# Output of a DFT surrogate for possibly hypothetical materials (not simulated directly)

[ML-r2SCAN+rVV10] amorphous Si₀.₄₇Hf₀.₃₄Al₀.₁₉O₀.₇₆N₀.₇₆ (remark: a learned potential made the glass): average coordination number of the cations = 4.7
[ML-r2SCAN+rVV10] amorphous SiO₂-Na₂O-B₂O₃ (molar ratio 78:11.6:10.4) (remark: a learned potential made the glass): average coordination number of the cations = 4.0